These calculated values have been blurred a little, so none is exact.

With exchange and correlation described by approximate r2SCAN+rVV10 with HSE06 band edges, the valence band offset ΔEv (positive if lower in the substrate) for a Cu2O(110)/InOF(101) heterostructure is 2.83 eV.
For the metastable E_CBM - E(3-/4-) of an oxygen monovacancy in wurtzite beryllium monoxide (P6_3mc) (remark: some electrons of v_O(-4) may be the host's own; v_O(-4) has rearranged away from the named sites; v_O(-4) may not be converged; the host may rearrange around v_O(-4)), approximate HSE yields 0.85 eV.
Result for a silicon-for-zinc substitution next to an oxygen monovacancy in wurtzite zinc monoxide (remark: Si_Zn–v_O(+4) may not be converged), approximate r²SCAN level, E_rel (lowest found at r = 3.79 Å, q = +4, zero at the nearest pair): -0.3 eV.
Q: What is the approximate r²SCAN E_mig along [1 0 1] for Ta(i) diffusion in monoclinic hafnium(IV) oxide (+5 charge state)? A: about 2.19 eV.
For the highest solute-jump saddle-point energy Esp of V(Rh)-mediated Ga(Rh) diffusion in fcc elemental rhodium, approximate r²SCAN yields about 0.61 eV.
For the segregation energy per defect for a Σ3 twist (110) grain boundary in Mo with S in hole 1 and its roomy atom taken out and its tight atom taken out, the approximate r2SCAN (Ansatz, relaxing) value is -2.02 eV.
If you need the energy barrier for three-dimensional migration for V(Mo)-mediated W(Mo) diffusion in bcc molybdenum, approximate r²SCAN gives 1.59 eV.
For a Pd3P2S8(0001)/HgF2(111) heterostructure, the approximate r2SCAN+rVV10 with HSE06 band edges conduction band offset ΔEc (positive if lower in the substrate) is 1.25 eV.
Using approximate HSE, we find that the binding energy Eb (n-type limit, EF = Ec, positive if bound) for a silver-for-zinc substitution next to an aluminum-for-zinc substitution in zincite (zinc monoxide) is about 0.83 eV.
Going by approximate r²SCAN, the Qd for Ag migration by the vacancy mechanism in Pt (Fm-3m, fcc, on Pt's site, paired with a vacancy of Pt) should be about 2.42 eV.
If approximate HSE is used for In(i) diffusion in corundum aluminum(III) oxide (+1 charge state), the resulting E_mig along [0 0 1] is 1.50 eV.
We consider O migration by the vacancy mechanism in ZrN (Fm-3m, rock-salt, on N's site, paired with a vacancy of N), for which the approximate r²SCAN highest solute-jump saddle-point energy Esp is 2.25 eV.
As for a carbon-for-oxygen substitution next to a zirconium-for-indium substitution in bixbyite diindium trioxide (Ia-3) (remark: C_O–Zr_In(+7) may not be converged; C_O(+6) may not be converged), the binding energy Eb (C(O)[6+] + Zr(In)[1+] ⇌ (C(O)-Zr(In))[7+], positive if bound) with approximate PBE0 comes out at about -2.2 eV.
